Estimates, from a fitted model

Moreover, AsSeBr has an ML-estimated band-gap energy of 2.31 electron volts.
Moreover, YFe0.46Cr0.54O3 has an ML-estimated index of refraction of 2.27.
Moreover, NI3 has an ML-estimated isotropic shear modulus of 4.81 GPa.
Moreover, In₂CsLiSe₄ has an ML-estimated band-gap energy of 2.68 electron volts.
Moreover, Mo₄Mg₅Cl₂O₁₂ has an ML-estimated highest optical phonon frequency of 840 cm-1.
Moreover, FeNaB₅O₉ has an ML-estimated band-gap energy of 3.82 electron volts.
Moreover, Ta₂GeCPb₂ has an ML-estimated Debye temperature θ_D of 183 kelvin.
Moreover, Co₂O₃Na₃N has an ML-estimated high-frequency permittivity of 3.42.